Output of a DFT surrogate for possibly hypothetical materials (not simulated directly).

[ML-r2SCAN+rVV10] 1L TiS3 on a VN(100) electrode: unrelaxed work of separation = 0.79 J/m²
[ML-r2SCAN] PdH/AlGaN2(10-10): interface energy = 0.97 J/m²
[ML-r2SCAN] NdPd6Au5 (Immm), Pd and Au on each other's sites, charge: 0: energy to exchange two nearby atoms = 0.21 eV
[ML-r2SCAN] Mg2NiGa8 (P4/mmm): shear modulus = 18.9 GPa
[ML-r2SCAN] glassy SiTeS (atomic ratio Si:Te:S = 32:21:47) (remark: a learned potential made the glass): static dielectric constant = 6.06
[ML-HSE06] Fe2ScH9 (P-3m1), (01-11) surface plane, from the bulk band edges: ionization potential = 6.22 eV
[ML-r2SCAN with HSE06 band edges] Ir2Si on ZnO(0001) (remark: this method failed a lab check): electron barrier = -0.58 eV
[ML-r2SCAN+rVV10 with HSE06 band edges] monoclinic Zn2V2O7(110) contacted by orthorhombic YSi(111) (remark: this method failed a lab check): electron barrier = 0.30 eV
[ML-r2SCAN] Sr5O(PO4)3 (P6_3/m): electronic permittivity by r2SCAN = 2.81
[ML-r2SCAN] PW2ReO12 (P-1): predicted band gap = 2.10 eV
[ML-HSE06] Dy3NbO7 (C222_1): electronic permittivity = 4.13
[ML-r2SCAN] La10Y5Zr3Ir18 (Immm): plasma frequency = 3.33 eV
[ML-r2SCAN] LiTaAl5Ir3 (P321): plasma frequency = 3.66 eV
[ML-r2SCAN] Na2Li2Al2Zn8O13 (C2/c): predicted band gap = 2.21 eV
[an ML model of a dielectric-dependent hybrid with spin–orbit coupling] β-Ga2O3/β-In0.5Al0.5GaO3 interface, pseudomorphic on β-In0.25Ga1.75O3(001) (remark: this method failed a lab check): hole barrier from the first layer into the second = -0.14 eV
[ML-r2SCAN] Ir7Co (I4/mmm), point defect V(Co)^×, Co-rich: formation energy = 1.88 eV
[ML-r2SCAN] Cu2RhGe (R-3m): formation energy = -0.13 eV per atom
[ML-r2SCAN] Na2Mg2InGaO6 (P2_1): mean electron effective mass = 0.37 electron masses
[ML-r2SCANh] LiYMgWN4 (Pc) (remark: without LO-TO splitting): highest zone-center phonon frequency = 925 cm⁻¹
[an ML model of the study of adsorption in HSE06 (starting from r2SCAN's structures)] CuRh5 (C2/m), (11-2) surface plane: adsorption energy of H by HSE06 = -0.72 eV
[ML-r2SCAN+U] Mn5O8 (R-3m), (0001) surface plane: ionization potential = 4.75 eV
[ML-r2SCAN+rVV10] Y4CoPd3Sb4 (P-43m): predicted band gap = 0.00 eV
[ML-r2SCAN+rVV10] Li4Cu2AsP (Pmn2_1): mean lattice thermal conductivity with one isotope of each element at 300 K by the Boltzmann equation in r2SCAN = 2.45 W/(m K)
[ML-evGW0] Sr2Mg(BO3)2 (C2/m): predicted band gap = 8.30 eV
[ML-r2SCAN+rVV10] 1L ZrS3 on a Sc(0001) electrode: unrelaxed work of separation = 6.32 J/m²
[ML-r2SCAN] Ba7Sc2In14Ni3Pd21 (P6/mmm), (20-21) surface plane: work function = 3.40 eV
[ML-HSE06] Bi7Te (P-3m1): predicted band gap = 0.00 eV
[ML-r2SCAN+rVV10] glassy Si24.7Al7.5Ba3.6O64.2 (remark: a learned potential made the glass): Young's modulus = 66 GPa
[ML-r2SCAN] Sr2Sc2O5 (P-3m1), (10-11) surface plane: ionization potential = 4.57 eV
[ML-HSE06 with spin–orbit coupling] InAs/Al0.375In0.625As interface, pseudomorphic on InP(001) (remark: this method failed a lab check): electron barrier from the first layer into the second = 0.53 eV
[ML-r2SCAN+rVV10] Pr6P5 (C2/m), (001) surface plane: surface energy = 1.15 J/m²
[ML-r2SCAN] GaSiBi (P-6m2): plasma frequency = 6.24 eV